Calculated results with some random noise added

diamond-cubic germanium, Li interstitial defect next to In at a substitutional site by approximate HSE => association energy for In_Ge^1- + Li_i^1+ -> (In_Ge–Li_i)^0 (energy cost of separating the pair) 0.58 eV
Y3Al5O12 (space group Ia-3d), Ta migration by the interstitial mechanism, garnet, charge +5 by approximate r²SCAN (remark: In r2SCAN a form with the displaced host atom further from the guest, or the host further rearranged, lies up to 0.5 eV below the lowest compact form) => three-dimensional migration energy 2.45 eV
beta-gallium sesquioxide (space group #12), Zn-on-Ga substitution by approximate HSE => (1+/0) level relative to the valence band maximum 1.47 eV
o-hafnium(IV) oxide (space group #29), N-on-O substitution next to a F-on-O substitution by approximate HSE => association energy for F_O^1+ + N_O^1- -> (F_O–N_O)^0 (energy cost of separating the pair) 0.05 eV
alpha-gallium mononitride, Ga vacancy defect next to a Sc-on-Ga substitution by approximate HSE (remark: Sc_Ga–v_Ga can rearrange into a lower defect) => (1-/2-) level relative to the valence band maximum 2.31 eV
anatase titanium(IV) oxide, H interstitial defect next to a N-on-O substitution by approximate HSE (remark: N_O–H_i(+6) may not be converged) => association energy for Fermi energy at mid-gap (energy cost of separating the pair) 0.16 eV
diamond cubic elemental silicon (space group #227), H interstitial defect next to Ag at a substitutional site by approximate HSE => association energy for Ag_Si^0 + H_i^1+ -> (Ag_Si–H_i)^1+ (energy cost of separating the pair) 0.79 eV
zinc-blende boron monoarsenide, B vacancy defect next to a Si-on-As substitution by approximate HSE => association energy for neutral defects (energy cost of separating the pair) 0.99 eV
zinc-blende ZnSe, Fe hopping between interstitial positions, q = +1, unpaired electrons: 3 by approximate r²SCAN (remark: The search reached its limit of time before it had tried every likely hop, so a lower path is likelier than usual) => three-dimensional migration energy 0.63 eV
CaF2 (space group Fm-3m), La on Ca's site next to Na on Ca's site by approximate HSE (remark: the host may rearrange around La_Ca–Na_Ca(-2); the host may rearrange around La_Ca(-1)) => association energy for La_Ca^1- + Na_Ca^1- -> (La_Ca–Na_Ca)^2- (energy cost of separating the pair) -1.04 eV
wurtzite beryllium monoxide (space group #186), oxygen–beryllium divacancy by approximate HSE => (0/1-) level relative to the valence band maximum 5.54 eV
4H-carborundum, C self-interstitial next to a P-on-C substitution by approximate HSE (remark: P_C–C_i(0) is lower with its parts further apart) => association energy for P_C^1+ + C_i^1- -> (P_C–C_i)^0 (energy cost of separating the pair) 0.55 eV
wurtzite aluminium nitride, Al vacancy defect next to a Zr-on-Al substitution by approximate HSE => (1+/0) level relative to the valence band maximum 1 eV
B1 magnesium monoxide, Li-on-Mg substitution next to a Li-on-Mg substitution by approximate HSE => (1-/2-) level relative to the valence band maximum 0.79 eV
zinc-blende SiGe (space group F-43m), vacancy of Si next to interstitial H, an ordered alloy by approximate HSE => association energy for Fermi energy at mid-gap (energy cost of separating the pair) 1.81 eV
α-quartz SiO2 (space group P3221), N on O's site next to interstitial H by approximate HSE => association energy for Fermi energy at mid-gap (energy cost of separating the pair) 3.76 eV
hexagonal La2O3 (space group P-3m1), Si on La's site next to interstitial O by approximate HSE => (2+/1+) level relative to the valence band maximum 1.05 eV
monoclinic zirconium(IV) oxide, Mg-on-Zr substitution next to a La-on-Zr substitution by approximate HSE (remark: the host may rearrange around La_Zr–Mg_Zr(+1); a lower state of La_Zr–Mg_Zr(+1) may be missing; the host may rearrange around Mg_Zr(+1)) => association energy for La_Zr^0 + Mg_Zr^1+ -> (La_Zr–Mg_Zr)^1+ (energy cost of separating the pair) 1.27 eV
beta-Si3N4 (space group P63/m), Ge on Si's site next to a vacancy of Si by approximate HSE (remark: Ge_Si–v_Si can rearrange into a lower defect) => (1-/2-) level relative to the valence band maximum 1.25 eV
GeO2 (space group P42/mnm), Mg migration by the interstitial mechanism, rutile, charge +2 by approximate r²SCAN => energy barrier for migration along [0 0 1] 0.43 eV
hafnon (hafnium(IV) silicate), Al-on-Si substitution next to an Al-on-Si substitution by approximate HSE (remark: the host may rearrange around Al_Si–Al_Si(+1)) => (1+/0) level relative to the valence band maximum 0.6 eV
TiN (space group Fm-3m), Mo migration by the vacancy mechanism, rock-salt, on Ti's site, paired with a vacancy of Ti by approximate r²SCAN (remark: The test that the top is a first-order saddle didn't settle) => three-dimensional migration energy 4.62 eV
cubic Sc2O3 (space group Ia-3), N on O's site next to interstitial H by approximate HSE => (0/2-) level's depth below the conduction band minimum 0.74 eV
α-aluminum(III) oxide, Si-on-Al substitution next to a C-on-Al substitution by approximate HSE (remark: C_Al–Si_Al(-2) has rearranged away from the named sites; the host may rearrange around C_Al–Si_Al(-2)) => (1-/2-) level relative to the valence band maximum 6.02 eV